Formula, Symmetry, Method, Modulus of rigidity [GPa]
Fe5Pd4, #139, ML-r2SCAN, 51
Ca4PF5, #71, ML-r²SCAN+rVV10, 37.8